MgV$_2$O$_6$ (magnesium metavanadate) (#60), O self-interstitial, in the growth that favours it most | ML-r²SCAN with HSE06 band edges (remark: further charges may be stable) | energy of defect formation with the Fermi level at the gap centre: 3.47 eV
B$_6$As (boron subarsenide) (#53), H interstitial defect | an ML model of the study of a defect (r²SCAN, against HSE06's band edges) (remark: further charges may be stable) | defect formation energy at mid-gap under the most favorable growth conditions: 2.14 eV
ordered SrTe$_{0.25}$S$_{0.75}$ (#31), Pd incorporated on the Sr sublattice | an ML model of the study of a defect (r²SCAN+rVV10, against HSE06's band edges) (remark: further charges may be stable) | defect formation energy at mid-gap under the most favorable growth conditions: 1.90 eV
strontium yttrium silver sulfide SrYAgS$_3$ (#11), Sr self-interstitial, in the growth that favours it most | ML-r²SCAN+rVV10 with HSE06 band edges (remark: further charges may be stable) | energy of defect formation with the Fermi level at the gap centre: 4.19 eV
yttrium scandium oxide YSc$_3$O$_6$ (#11), Zr incorporated on the Sc sublattice | an ML model of the study of a defect (r²SCAN, against HSE06's band edges) (remark: further charges may be stable) | defect formation energy at mid-gap under the most favorable growth conditions: -1.89 eV
LaPS$_4$ (#142), Ge incorporated on the La sublattice, in the growth that favours it most | ML-r²SCAN+rVV10 with HSE06 band edges (remark: further charges may be stable) | energy of defect formation with the Fermi level at the gap centre: 1.07 eV
Ba3In2WO9 (Immm), O vacancy, in the growth that favours it most | ML-r²SCAN with HSE06 band edges (remark: further charges may be stable) | energy of defect formation with the Fermi level at the gap centre: -0.08 eV
MgGaAlO4 (P4122), Li on Mg's site | an ML model of the study of a defect (r²SCAN, against HSE06's band edges, with one trapped carrier's self-interaction removed) (remark: further charges may be stable) | defect formation energy at mid-gap under the most favorable growth conditions: 0.51 eV
HgMnO$_4$RbZr (#10), Rh incorporated on the Mn sublattice | an ML model of the study of a defect (r²SCAN, against HSE06's band edges) (remark: further charges may be stable) | defect formation energy at mid-gap under the most favorable growth conditions: 1.16 eV
strontium calcium gallium oxide SrCaGa$_6$O$_{11}$ (#187), Fe incorporated on the Sr sublattice, in the growth that favours it most | ML-r²SCAN with HSE06 band edges (remark: further charges may be stable) | energy of defect formation with the Fermi level at the gap centre: 1.62 eV
BiInO$_6$Te (#163), Cl interstitial defect | an ML model of the study of a defect (r²SCAN, against HSE06's band edges) (remark: further charges may be stable) | defect formation energy at mid-gap under the most favorable growth conditions: 3.43 eV
magnesium zinc beryllium oxide MgZnBeO$_3$ (#15), Mg self-interstitial, in the growth that favours it most | ML-r²SCAN with HSE06 band edges (remark: further charges may be stable) | energy of defect formation with the Fermi level at the gap centre: 3.71 eV
FMo$_2$Pr$_5$S$_{17}$Se$_3$ (#2), F self-interstitial, in the growth that favours it most | ML-r²SCAN with HSE06 band edges (remark: further charges may be stable) | energy of defect formation with the Fermi level at the gap centre: 0.89 eV
CdSiAs$_2$ (cadmium silicon diarsenide) (#122), C incorporated on the As sublattice | an ML model of the study of a defect (r²SCAN+rVV10, against HSE06's band edges) (remark: further charges may be stable) | defect formation energy at mid-gap under the most favorable growth conditions: 2.07 eV
B$_6$CaHfO$_{18}$Sr$_6$ (#148), Cl incorporated on the O sublattice, in the growth that favours it most | ML-r²SCAN with HSE06 band edges (remark: further charges may be stable) | energy of defect formation with the Fermi level at the gap centre: 1.71 eV
cation-ordered rock-salt trilithium niobate, Li-site vacancy, in the growth that favours it most | ML-r²SCAN with HSE06 band edges (remark: further charges may be stable) | energy of defect formation with the Fermi level at the gap centre: 0.53 eV
Ag$_2$CdGeS$_4$ (#33), In incorporated on the Ge sublattice | an ML model of the study of a defect (r²SCAN, against HSE06's band edges) (remark: further charges may be stable) | defect formation energy at mid-gap under the most favorable growth conditions: 0.52 eV
C$_7$H$_6$O$_2$S$_5$ (#2), S-site vacancy, in the growth that favours it most | ML-r²SCAN with HSE06 band edges (remark: further charges may be stable) | energy of defect formation with the Fermi level at the gap centre: 0.34 eV
ordered Hf$_{0.5}$Ti$_{0.5}$O$_2$ (#4), H interstitial defect, in the growth that favours it most | ML-r²SCAN with HSE06 band edges (remark: further charges may be stable) | energy of defect formation with the Fermi level at the gap centre: 0.18 eV
Hf$_2$S$_6$Te (#12), Bi incorporated on the S sublattice, in the growth that favours it most | ML-r²SCAN+rVV10 with HSE06 band edges (remark: further charges may be stable) | energy of defect formation with the Fermi level at the gap centre: 1.74 eV
Y$_2$W$_3$O$_{12}$ (yttrium tungstate) (#60), Rh interstitial defect | an ML model of the study of a defect (r²SCAN, against HSE06's band edges) (remark: further charges may be stable) | defect formation energy at mid-gap under the most favorable growth conditions: 2.94 eV
zircon-type ZrSiO$_4$, Ta incorporated on the Zr sublattice, in the growth that favours it most | ML-r²SCAN with HSE06 band edges (remark: further charges may be stable) | energy of defect formation with the Fermi level at the gap centre: -0.15 eV
GaAl3Sb4 (P-43m), Cr on Ga's site, in the growth that favours it most | ML-r²SCAN+rVV10 with HSE06 band edges (remark: further charges may be stable) | energy of defect formation with the Fermi level at the gap centre: 1.55 eV
HgSe (mercury(II) selenide) (#154), Na incorporated on the Hg sublattice | an ML model of the study of a defect (r²SCAN+rVV10, against HSE06's band edges, with one trapped carrier's self-interaction removed) (remark: further charges may be stable) | defect formation energy at mid-gap under the most favorable growth conditions: 0.36 eV
barium platinum oxide Ba$_5$Pt$_2$O$_9$ (#150), Sn interstitial defect, in the growth that favours it most | ML-r²SCAN with HSE06 band edges (remark: further charges may be stable) | energy of defect formation with the Fermi level at the gap centre: 4.63 eV
Ta2O5 (Cm), W on Ta's site, in the growth that favours it most | ML-r²SCAN with HSE06 band edges (remark: further charges may be stable) | energy of defect formation with the Fermi level at the gap centre: 0.42 eV
BaSrSn2Se3S (P21), F on Se's site | an ML model of the study of a defect (r²SCAN, against HSE06's band edges, with one trapped carrier's self-interaction removed) (remark: further charges may be stable) | defect formation energy at mid-gap under the most favorable growth conditions: 1.32 eV
ordered In$_{0.5}$Al$_{0.5}$As (#115), Cr incorporated on the In sublattice, in the growth that favours it most | ML-r²SCAN+rVV10 with HSE06 band edges (remark: further charges may be stable) | energy of defect formation with the Fermi level at the gap centre: 1.32 eV
SSiTe (#14), Pd interstitial defect | an ML model of the study of a defect (r²SCAN+rVV10, against HSE06's band edges) (remark: further charges may be stable) | defect formation energy at mid-gap under the most favorable growth conditions: 1.21 eV
As$_4$K$_2$SiZn$_3$ (#21), As on the Si site, in the growth that favours it most | ML-r²SCAN with HSE06 band edges (remark: further charges may be stable) | energy of defect formation with the Fermi level at the gap centre: 1.04 eV
CaAlSiO4F (C2/c), F vacancy, in the growth that favours it most | ML-r²SCAN with HSE06 band edges (remark: further charges may be stable) | energy of defect formation with the Fermi level at the gap centre: 1.09 eV
HfO2 (Pca21), Nb on Hf's site, in the growth that favours it most | ML-r²SCAN with HSE06 band edges (remark: further charges may be stable) | energy of defect formation with the Fermi level at the gap centre: 0.52 eV